Estimated by a model fitted to DFT

Calculations on Ti-site K paired with O-site N in anatase TiO2 with ML-predicted DFT-HSE06 (remark: shallow levels aren't counted) yield a (+2/+4) transition level above the valence band of 1.82 eV. With estimated DFT-HSE06, we obtain for the (F_i + N_i) complex in wurtzite GaN in P6_3mc, #186 a binding energy Eb ((F_i-N_i)[+2] from F_i[+1] + N_i[+1], isolated defects minus complex) of 1.69 eV.